Zn2(SO3)(SO4) (space group P-1), at 300 K by ML-r²SCAN -> CV 2.29 MJ/(m³ K)
Ag2CuTiO4 (space group P2/m), at 300 K by ML-r²SCAN -> CV 2.70 MJ/(m³ K)
BaAl₄Sb₂O₁₂ (space group #87), at T = 300 K by ML-r²SCAN -> CV 2.53 MJ/(m³ K)
BaLaZnNbO₆ (space group #1), at T = 300 K by ML-r²SCAN -> CV 2.57 MJ/(m³ K)
ordered BaTe₀.₈Se₀.₂ (space group #139), at T = 300 K by ML-r²SCAN+rVV10 -> CV 0.97 MJ/(m³ K)
Cu2Cd3P10 (space group R3m), at 300 K by ML-r²SCAN+rVV10 -> CV 1.82 MJ/(m³ K)
BaMgNi₃Se₅ (space group #11), at T = 300 K by ML-r²SCAN -> CV 1.85 MJ/(m³ K)
K₃La₃GeSe₁₂S₃ (space group #7), at T = 300 K by ML-r²SCAN+rVV10 -> CV 1.40 MJ/(m³ K)
Cs₂Ni₃F₈ (space group #12), at T = 300 K by ML-r²SCAN+U -> CV 2.09 MJ/(m³ K)
Li₆Sc₃Co₃Te₃Mo₂O₂₆ (space group #2), at T = 300 K by ML-r²SCAN+U -> CV 2.78 MJ/(m³ K)
Ca5OS4 (space group C2/m), at 300 K by ML-r²SCAN -> CV 1.76 MJ/(m³ K)
SrO2 (space group C2/c), at 300 K by ML-r²SCAN -> CV 2.34 MJ/(m³ K)
LaCaB₃O₇ (space group #67), at T = 300 K by ML-r²SCAN -> CV 2.51 MJ/(m³ K)
ordered Na₀.₄Li₁.₆O (space group #139), at T = 300 K by ML-r²SCAN -> CV 3.18 MJ/(m³ K)
Sn₃WO₈ (space group #187), at T = 300 K by ML-r²SCAN+U+rVV10 -> CV 2.48 MJ/(m³ K)
Ba7CaZn4O12 (space group Pbcm), at 300 K by ML-r²SCAN -> CV 2.14 MJ/(m³ K)